Estimates, from a fitted model

Columns: ML-estimated characteristic Debye temperature [kelvin]; ML-estimated atomic volume [Å³ per atom]; ML-estimated Young modulus [GPa]; ML-estimated melting temperature T_m [K]
CdInAuSe3 | 156 27.0 38.8 1100
MnF2Si | 373 14.12 74 1000
AlCd9P7 | 241 22.4 69 1200
B66Sc | 1307 7.57 418 2200
Mo5Ge0.67As2.33 [I4/mcm] | 380 15.46 245 1800
Sc2B2Ir5Ni | 353 13.02 302 2100
AgZn2AlTe4 | 205 28.8 54 1200
Fe2.64GeTe1.9Se0.1 | 222 18.76 64 1100